Surrogate-model predictions

Calculations on the Ti(101̄0) (P6₃/mmc)/Ni₃P(110) (I4̄) interface with ML-estimated r2SCAN+rVV10 yield a work of separation (WoS) of 4.29 J/m^2.

Calculations on the TaS₂(0001) (P6₃/mmc)/Ag₃AsS₃(112̄0) (R3c) interface with ML-estimated r2SCAN+rVV10 (remark: this method failed a lab check: work of separation) yield a work of separation (WoS) of 0.42 J/m^2.

Calculations on the Ta₃B₂(100) (P4/mbm)/MnSb(101̄1) (P6₃/mmc) interface with ML-estimated r2SCAN+rVV10 yield a work of separation (WoS) of 3.37 J/m^2.

Calculations on the HoMg(110) (Pm3̄m)/CdSe(112̄0) (P6₃mc) interface with ML-estimated r2SCAN+rVV10 (remark: this method failed a lab check: work of separation) yield a work of separation (WoS) of 1.7 J/m^2.